Estimates from a network trained on simulations for possibly hypothetical materials

When In3HfF9 (Cc) is calculated with ML-r²SCAN, the hydrostatic bulk modulus is 24 GPa.
We ran ML-r²SCAN on Pd2Sr2Y (Immm, orthorhombic) and found that its interband ε2 (0.5 eV) is 48.
We ran ML-r²SCAN on Ag4Cu5 (I4/mmm, tetragonal) and found that its Young's modulus is 92 GPa.
When C26H28CuN4O12 (P-1, triclinic) is calculated with ML-r²SCAN+rVV10, the distance to the next valence band of its spin is 0.54 eV.
We ran ML-r²SCAN on YPd4Ga2Zn (R-3m) and found that its states at the Fermi level is 0.41 per eV per atom.
We ran ML-r²SCAN on SrPtO3 (P63mc) (at 300 K) and found that its heat capacity weighted anharmonic linewidth percent of frequency is 2.1.
We ran ML-r²SCAN+rVV10 shifted to the HSE06 gap on CdNa2P2Zn (P-6m2, hexagonal) and found that its refractive index at long wavelengths is 2.9.
We ran ML-r²SCAN+rVV10 on Ba2MgCu3Bi4 (P-4m2) and found that its interband ε2 (1.5 eV) is 8.
We ran ML-r²SCAN+rVV10 shifted to the HSE06 gap on CdCl4NaRb (P21/m, monoclinic) and found that its efficiency of an ideal solar cell 0.5 μm thick by direct absorption is 0 %.
We ran ML-r²SCAN+U on CrFeLa2O6 (C2/m, monoclinic) (at T = 300 K) and found that its lattice thermal conductivity in 100 nm grains is 3.1 W/(m K).
We ran ML-r²SCAN on IrSc4Se2 (R-3m, rhombohedral) and found that its reflectance (650 nm) is 37 %.
We ran ML-r²SCAN on Al5NbZr6 (Cmmm, orthorhombic) and found that its least unscreened plasma energy over polarisations is 2.2 eV.